These calculated values have been blurred a little, so none is exact.

The approximate r²SCAN data give the activation energy of diffusion for diffusion of W-site In via W vacancies in W as about 5.53 eV.
For ML ZrS2 on a HfN(100) electrode, the unrelaxed work of separation expected from approximate r2SCAN+rVV10 is about 2.13 J/m².
The approximate r²SCAN activation energy of diffusion for diffusion of Ni-site Si via Ni vacancies in Ni is 2.54 eV.
Entry for Li in Ru at 700 K: approximate r²SCAN segregation energy at the deepest site = about -1.1 eV.
Question: For the (10-11) ruthenium grain boundary containing an interstitial phosphorus impurity in cavity 1, what is the segregation energy per defect in approximate r²SCAN? Answer: -0.5 eV.
For β-Al0.5Ga1.5O3/β-Al1.5Ga0.5O3 on β-Al0.5Ga1.5O3(001) (remark: this method failed a lab check: barrier for holes), we find the approximate dielectric-dependent hybrid + SOC hole barrier from the first layer into the second to be 0.4 eV.
Within the approximate HSE06 approximation, the metastable transition level below conduction band (+2/+1) for the (Te_P–V_P) defect complex in GaP (remark: Te_P–v_P can rearrange into a lower defect) takes the value about 1.48 eV.
Method: approximate r2SCAN+rVV10 with HSE06 band edges; property: valence offset (film less substrate); structure: Fm-3m PbSe(111) on Cmc21 Rb2Se3(110); value: 1.03 eV.
Density functional theory with approximate HSE06 + SOC puts the electron barrier from the first layer into the second for the interface of Hg0.25Cd0.5625Mg0.1875S0.6875Se0.3125 with Zn0.0625Mg0.9375S0.25Se0.75, pseudomorphic on MgS0.125Se0.875(001) at about 1.53 eV.
Approximate r²SCAN | C in place of Ge or Si at the interface of Si0.5Ge0.5 on Si(001) (1.69×10¹⁴ per cm²) (remark: the alloy is an ordered stand-in) | partition energy (inside Si0.5Ge0.5 less inside Si) | 0.17 eV
The table lists the approximate HSE06 binding energy (positive if they attract) (Sr_La(-1) + H_i(-1) → Sr_La–H_i(-2)) for the (Sr_La–H_i) defect complex in A-La2O3 as -0.15 eV.
Approximate r2SCAN+rVV10 with HSE06 band edges puts the hole barrier from the lower sheet into the upper for a bilayer with Mg(OH)2 on top of CdCl2 (remark: this method failed a lab check: barrier for holes) at -3.1 eV.
Turning to the (Ga_Sn–In_Sn) defect complex in rutile SnO2 (P42/mnm, tetragonal), the approximate HSE06 binding energy (positive if they attract) (Ga_Sn(0) + In_Sn(-1) → Ga_Sn–In_Sn(-1)) amounts to about 0.20 eV.
The approximate HSE06 transition level above valence band (0/-2) for F on O's site next to a vacancy of Sn in rutile SnO2 (P42/mnm) (remark: the host may rearrange around F_O–v_Sn(0); F_O–v_Sn can rearrange into a lower defect) is 2.09 eV.
[approximate r²SCAN] The segregation energy (from the interior of Ge) for N in place of Ge or Si at the interface of Ge on Si(111) (1.95×10¹⁴ per cm²) (remark: another sort of site lies lower) is about -0.6 eV.
The hole barrier from the lower sheet into the upper obtained with approximate r2SCAN+rVV10 with HSE06 band edges for a bilayer with WS2 on top of SnSb2Te4 (remark: this method failed a lab check: barrier for holes) is about 0.7 eV.
The approximate HSE06 prediction for the energy relative to the main interface site (in place of In, in the first atomic layer of InP) of Mg in place of Ga or In at the interface of In0.5Ga0.5As on InP(001) (1.43×10¹⁴ per cm²) is about 0.02 eV.
For diffusion of O-site F via O vacancies in zircon-type ZrSiO4 (I41/amd, tetragonal, +1 charge state) (remark: At the highest saddle the closed shell isn't the lowest electronic state), we find the approximate r²SCAN top of the highest hop in which the guest moves to be about 4.0 eV.
